Estimated by a model fitted to DFT

ferroelectric orthorhombic HfO2, nearest-neighbor pair of a missing O atom and N at an O site
functional: estimated HSE06
remark: shallow levels aren't counted
ε(+3/+1) measured down from the conduction band edge: 4.44 eV

HfZrO4 [Pc], Zn on the Hf sublattice as a nearest neighbour of the B_Zr substitutional defect, an ordered alloy
functional: ML-HSE06
remark: shallow levels aren't counted
ε(+2/+1) measured down from the conduction band edge: 5.22 eV

alpha-quartz SiO2, vacancy of Si next to interstitial N
functional: ML-predicted HSE06
remark: shallow levels aren't counted
CBM-referenced depth of ε(+2/+1): 6.88 eV